Approximate values: calculated results with some random noise added.

Approximate HSE06 energy relative to the main interface site (in place of Ge, in the interior of Ge) for Te_Ge or Te_Si at the Ge/Si(001) interface (incorporated dose: 1.69x10^14 at/cm2): 0.09 eV.
The energy relative to the main interface site (in place of Ge, in the first atomic layer of Si0.5Ge0.5) obtained with approximate r2SCAN for an interfacial C_Ge or C_Si defect in the Si0.5Ge0.5/Si(111) heterostructure (incorporated dose: 1.95x10^14 at/cm2) (remark: the alloy is an ordered stand-in) is 0.00 eV.
The energy relative to the main interface site (in place of In, in the third atomic layer of InP) for substitutional Sn on the Al or In site at the In0.5Al0.5As/InP(001) heterointerface (incorporated dose: 1.43x10^14 at/cm2), according to approximate r2SCAN, is 0.17 eV.
According to approximate r2SCAN, the energy relative to the main interface site (in place of Si, in the second atomic layer of Si0.25Ge0.75) for the Ge/Si0.25Ge0.75(001) heterojunction with an interfacial Ge or Si atom replaced by N (incorporated dose: 1.59x10^14 at/cm2) (remark: another sort of site lies lower; the alloy is an ordered stand-in) equals about 0.10 eV.
Note on substitutional Se on the As or P site at the In0.5Ga0.5As/InP(001) heterointerface (incorporated dose: 1.43x10^14 at/cm2): energy relative to the main interface site (in place of P, in the interior of InP) with approximate r2SCAN is 0.1 eV.
